At the ML-r²SCAN+rVV10 level, glassy Si0.53Se0.23Ge0.21S0.03 (remark: a learned potential made the glass) shows a modulus of elasticity in tension of 68 GPa.

According to ML-r²SCAN+rVV10, glassy Ti0.47Zr0.33Nb0.11Si0.09O2.06 (remark: a learned potential made the glass) has a modulus of elasticity in tension of 116 GPa.

According to ML-r²SCAN+rVV10, glassy Ga0.51Si0.49O1.75 (remark: a learned potential made the glass) has a modulus of elasticity in tension of 71 GPa.

At the ML-r²SCAN+rVV10 level, amorphous Si68U32 oxynitride with 58% N (remark: a learned potential made the glass) shows a modulus of elasticity in tension of 142 GPa.

According to ML-r²SCAN+rVV10, glassy Zn0.94Hf0.06Ox (remark: a learned potential made the glass) has a modulus of elasticity in tension of 91 GPa.

According to ML-r²SCAN+rVV10, amorphous Sc64Al23Cu13 oxide (remark: a learned potential made the glass) has a modulus of elasticity in tension of 133 GPa.

According to ML-r²SCAN+rVV10, glassy Si0.58Co0.26C0.16 (ρ = 2.847 g/cm³) (remark: a learned potential made the glass) has a modulus of elasticity in tension of 210 GPa.

At the ML-r²SCAN level, melt-quenched amorphous Ni0.43Ta0.32Al0.25 (remark: a learned potential made the glass; the modulus is about 15% above a fully relaxed glass's) shows a modulus of elasticity in tension of 150 GPa.

At the ML-r²SCAN level, amorphous Fe72Co12P13Ga3 (remark: a learned potential made the glass; the modulus is about 15% above a fully relaxed glass's) shows a modulus of elasticity in tension of 146 GPa.

At the ML-r²SCAN+rVV10 level, glassy La0.76Hf0.12Zr0.12Ox (remark: a learned potential made the glass) shows a modulus of elasticity in tension of 89 GPa.

According to ML-r²SCAN, melt-quenched amorphous cobalt-iron-zirconium (60 at.% Co, 30 at.% Fe and 10 at.% Zr) (remark: a learned potential made the glass; the modulus is about 15% above a fully relaxed glass's) has a modulus of elasticity in tension of 147 GPa.

According to ML-r²SCAN+rVV10, glassy Ge0.55S0.23As0.14Se0.08 (remark: a learned potential made the glass) has a modulus of elasticity in tension of 47 GPa.

According to ML-r²SCAN+rVV10, glassy Al0.74Zr0.26O1.63 (remark: a learned potential made the glass) has a modulus of elasticity in tension of 151 GPa.

At the ML-r²SCAN level, amorphous W56Zr39Zn5 (remark: a learned potential made the glass; the modulus is about 15% above a fully relaxed glass's) shows a modulus of elasticity in tension of 120 GPa.

At the ML-r²SCAN+rVV10 level, amorphous Mo92Pb8 oxide (remark: a learned potential made the glass) shows a modulus of elasticity in tension of 39 GPa.

According to ML-r²SCAN, melt-quenched amorphous Fe0.83Nb0.17 (remark: a learned potential made the glass; the modulus is about 15% above a fully relaxed glass's) has a modulus of elasticity in tension of 141 GPa.